ML estimates for known or invented materials:

We ran ML-DFT-r2SCAN on In2TiN2 [P-3m1] and found that its intrinsic resistivity at 300 K is 22.2 μΩ·cm.
We ran ML-DFT-r2SCAN on Ac2Si2BiO4 [Cmcm, orthorhombic] and found that its intrinsic resistivity at 300 K is 32.5 μΩ·cm.
We ran ML-PBEsol+SOC on AgSi4 [P-4n2, tetragonal] and found that its intrinsic resistivity at 300 K is 52 μΩ·cm.
When MgCa2Sr3 [Cmmm, orthorhombic] is calculated with ML-DFT-r2SCAN, the intrinsic resistivity at 300 K is 29.5 μΩ·cm.
We ran ML-DFT-r2SCAN on Zn2CaSi2 [I4/mmm, tetragonal] and found that its intrinsic resistivity at 300 K is 19.7 μΩ·cm.
When Nd2CF [R-3m, rhombohedral] is calculated with ML-DFT-PBEsol, the intrinsic resistivity at 300 K is 29.9 μΩ·cm.
When Sn2Rh [I4/mcm, tetragonal] is calculated with ML-PBEsol+SOC, the intrinsic resistivity at 300 K is 20.2 μΩ·cm.
We ran ML-PBEsol+SOC on InPt2La [P6_3/mmc, hexagonal] and found that its intrinsic resistivity at 300 K is 26.8 μΩ·cm.
We ran ML-DFT-r2SCAN on SnSb3Te6 [P3m1, trigonal] and found that its intrinsic resistivity at 300 K is 141 μΩ·cm.
When NbTaB2 [Amm2] is calculated with ML-PBEsol+SOC, the intrinsic resistivity at 300 K is 10.2 μΩ·cm.
We ran ML-DFT-r2SCAN on Ir2Ni4Tm [P4_2/mnm, tetragonal] and found that its intrinsic resistivity at 300 K is 29.9 μΩ·cm.
We ran ML-DFT-PBEsol on Ni11Ga5Ti5Yb [P-3, trigonal] and found that its intrinsic resistivity at 300 K is 107 μΩ·cm.
We ran ML-DFT-r2SCAN on Co2CaGe2 [I4/mmm, tetragonal] and found that its intrinsic resistivity at 300 K is 14.5 μΩ·cm.
When Bi2PdSc [P4/nmm, tetragonal] is calculated with ML-DFT-r2SCAN, the intrinsic resistivity at 300 K is 47 μΩ·cm.
When Y2MgInSi2Ir2 [P-6m2, hexagonal] is calculated with ML-DFT-r2SCAN, the intrinsic resistivity at 300 K is 30.2 μΩ·cm.
When Zn4CuY [P-6m2, hexagonal] is calculated with ML-DFT-PBEsol, the intrinsic resistivity at 300 K is 15.9 μΩ·cm.
When Zn2CuY [Fm-3m, cubic] is calculated with ML-DFT-r2SCAN, the intrinsic resistivity at 300 K is 24.4 μΩ·cm.
We ran ML-DFT-r2SCAN on Pd2As [Fm-3m, cubic] and found that its intrinsic resistivity at 300 K is 25.5 μΩ·cm.
When Zn3Al3Ca5Sr8Rb2 [I4/mmm, tetragonal] is calculated with ML-PBEsol+SOC, the intrinsic resistivity at 300 K is 72 μΩ·cm.
When Mn2Pt3S6 [R-3m] is calculated with ML-DFT-r2SCAN, the intrinsic resistivity at 300 K is 66 μΩ·cm.
When PtMnSi [Pnma, orthorhombic] is calculated with ML-DFT-PBEsol, the intrinsic resistivity at 300 K is 39.3 μΩ·cm.
When IrFe3 [Fm-3m, cubic] is calculated with ML-PBEsol+SOC, the intrinsic resistivity at 300 K is 8.0 μΩ·cm.
When MnZr2C3 [Pnma, orthorhombic] is calculated with ML-DFT-r2SCAN, the intrinsic resistivity at 300 K is 66 μΩ·cm.
We ran ML-DFT-r2SCAN on Os4TaUSc2 [P4/mmm, tetragonal] and found that its intrinsic resistivity at 300 K is 8.4 μΩ·cm.
We ran ML-PBEsol+SOC on Ru3Ti [Pm-3m, cubic] and found that its intrinsic resistivity at 300 K is 19.4 μΩ·cm.
We ran ML-DFT-r2SCAN on MgScAl2Te10Pd2 [Amm2, orthorhombic] and found that its intrinsic resistivity at 300 K is 85 μΩ·cm.
We ran ML-DFT-r2SCAN on Be2CuNi2Sc [Cmmm, orthorhombic] and found that its intrinsic resistivity at 300 K is 11.6 μΩ·cm.
When Zr4OC2 [Cmcm, orthorhombic] is calculated with ML-DFT-r2SCAN, the intrinsic resistivity at 300 K is 52 μΩ·cm.
When Pd5Cu10V18 [P4/nmm, tetragonal] is calculated with ML-DFT-r2SCAN, the intrinsic resistivity at 300 K is 58 μΩ·cm.
When Mn3ON [Pm-3m, cubic] is calculated with ML-DFT-PBEsol, the intrinsic resistivity at 300 K is 63 μΩ·cm.
When TiV2 [Fd-3m] is calculated with ML-PBEsol+SOC, the intrinsic resistivity at 300 K is 113 μΩ·cm.
We ran ML-DFT-r2SCAN on HoNiZn [Pnma] and found that its intrinsic resistivity at 300 K is 27.5 μΩ·cm.